Machine-learning estimates, not calculations

We ran estimated HSE06 on an extra, interstitial N atom beside a Mg_Al substitution in wurtzite AlN and found that its binding energy (positive if they attract) (Mg_Al(-1) + N_i(-1) → Mg_Al–N_i(-2)) is -0.37 eV.